Surrogate-model predictions

ML-estimated r²SCAN+rVV10 predicts that Os(0001) on Y-ended YB2(0001) (aluminium diboride structure) (remark: this method has passed no lab check, and failed one on pairs that react) has a work of separation of 3.94 J/m².